Task: estimate the ML-r²SCAN+rVV10 result for amorphous 69.3SiO2–18.3La2O3–12.4Al2O3 (mol%) (remark: a learned potential made the glass).
Answer: E_form -3.27 eV atom⁻¹

Task: estimate the ML-r²SCAN+rVV10 result for the (011) surface of SrAl2Te4 [Cccm] (from the bulk band edges).
Answer: ionization energy 5.80 eV

Task: estimate the ML-HSE06+SOC result for GaP/Al0.8125Ga0.1875P on GaAs(001) (remark: this method failed a lab check).
Answer: E_c(Al0.8125Ga0.1875P) - E_c(GaP) -0.25 eV

Q: What does ML-r²SCAN+rVV10 give for the Ni(100)/single-layer PtSe2 contact?
A: The unrelaxed work of separation W_sep is 1.83 J/m^2.

Task: estimate the ML-r²SCAN+rVV10 result for GeTeS [Pmm2].
Answer: Drude plasma energy ħΩ_p 2.50 eV

Q: What does ML-r²SCAN give for the SrHf(AsO4)2(201) surface [C2/m, No. 12]?
A: The specific surface energy is 0.68 J/m^2.

Task: estimate the ML-r²SCAN result for a dilute Te solute in Al [P63/mmc].
Answer: enthalpy of solution from the pure element 1.70 eV

Q: What does ML-HSE06 give for Na5Sr2Cu3F15 [C2/c, No. 15]?
A: The predicted band gap is 4.85 eV.

Task: estimate the ML-r²SCAN result for Zr14Mg19 [C2/m].
Answer: B_0 61 GPa

Task: estimate the ML-r²SCAN+rVV10 result for a C11b TaNi2(112)/tetragonal BaSrTi2O6(100) [perovskite (110)] junction (remark: this method failed a lab check).
Answer: ideal work of separation (W_sep) 2.21 J/m^2

Q: What does ML-r²SCAN+rVV10 give for amorphous B76Al24 oxynitride with 39% N (remark: a learned potential made the glass)?
A: The ρ is 2.25 g/cm³.

Q: What does ML-r²SCAN give for a film of Sn3Pt on Al2O3 (remark: a learned potential made the glass)?
A: The unrelaxed work of separation is 0.41 J/m^2.

Q: What does ML-r²SCAN+rVV10 give for Rb3HfZrSn3Cl17 [Imm2, No. 44]?
A: The predicted band gap is 2.54 eV.

Task: estimate the ML-r²SCAN with HSE06 band edges result for a H interstitial (H_i) in RuGe [P2_13, No. 198] (in the growth that favours it most) (remark: further charges may be stable).
Answer: formation energy with the Fermi level at midgap 1.36 eV

Task: estimate the ML-r²SCAN+rVV10 with HSE06 band edges result for the interface between Pt(001) and BaO-terminated cubic perovskite-structured BaTiO3(001).
Answer: E_c − E_F at the interface 1.92 eV

Task: estimate the ML-r²SCAN result for the Ni2GaO4(331) surface [Fd-3m, No. 227].
Answer: WF 5.40 eV

Q: What does ML-r²SCAN give for the Co–Zn antisite pair in CoZn7O8 [Cm, No. 8] (charge: 0)?
A: The energy cost of swapping two nearby atoms is 0.14 eV.

Task: estimate the ML-r²SCAN result for the CaNdGaO4(100) surface [I4mm, No. 107].
Answer: specific surface energy 1.28 J/m^2

Task: estimate the ML-RPBE result for the gallium(III) arsenide(10-10) surface [P6_3mc, No. 186].
Answer: DFT (RPBE) adsorption energy for H* 0.66 eV

Q: What does ML-r²SCAN+U and HSE06 give for CaTiF5 [P2_1/c, No. 14]?
A: The high-frequency dielectric constant is 2.13.

Task: estimate the ML-r²SCAN result for the (11-20) surface of CaPd4Al [P6/mmm].
Answer: specific surface energy 1.35 J/m^2

Q: What does ML-DD-RSH-CAM give for S on Zn's site in ZnS [P63mc] (remark: further charges may be stable)?
A: The acceptor ionization energy (0/-1) is 2.54 eV.

Q: What does ML-r²SCAN+rVV10 give for R-3 Ba2BiSbO6(11-20) on P-3m1 Mg3Sb2(10-11), fit 2 (remark: this method failed a lab check)?
A: The ideal work of separation (W_sep) is 1.03 J/m^2.

Task: estimate the ML-r²SCAN, from the Fermi surface result for SnNb4O5F [P4/mmm].
Answer: mean intraband plasma frequency 2.90 eV

Q: What does an ML model of a dielectric-dependent hybrid+SOC give for the PbHfxGe1−xO3 (x = 0.25)–BaSnO3 heterointerface, pseudomorphic on PrScO3(001) (remark: this method failed a lab check)?
A: The E_v(PbHf0.25Ge0.75O3) - E_v(BaSnO3) is 1.32 eV.

Task: estimate the ML-r²SCAN+rVV10 with HSE06 band edges result for a rhombohedral MgTiO3(10-14)/cubic BaF2(111) junction.
Answer: E_v(MgTiO3) - E_v(BaF2) 1.89 eV

Q: What does ML-r²SCAN+rVV10 give for the interface between Cd(0001) and orthorhombic perovskite-structured LaScO3(001) (remark: this method failed a lab check)?
A: The separation work is 0.68 J/m^2.

Task: estimate the ML-r²SCAN result for Be3Ga2Si6O18 [C2, No. 5].
Answer: average electron effective mass 0.54 mₑ

Task: estimate the ML-r²SCAN result for ScBe4C2N [R-3m, No. 166] (remark: without LO-TO splitting).
Answer: ω_max(Γ) 918 1/cm

Task: estimate the ML-r²SCAN result for the VCoRhIr(001) surface [Pmmm, No. 47].
Answer: WF 4.68 eV

Q: What does ML-r²SCAN+rVV10 give for the interface between Ni(111) and scheelite-structured BaWO4(101) (remark: this method failed a lab check)?
A: The separation work is 0.63 J/m^2.

Q: What does ML-r²SCAN give for the Ca–Mg antisite pair in Ca5MgS6 [C2/m, No. 12] (charge: 0)?
A: The energy cost of swapping two nearby atoms is -0.04 eV.